## Hg₂GeTe₄ in I4̄2m
ML-r2SCAN+rVV10 and r2SCAN results
hole polaron coupling constant (Froehlich alpha): 0.44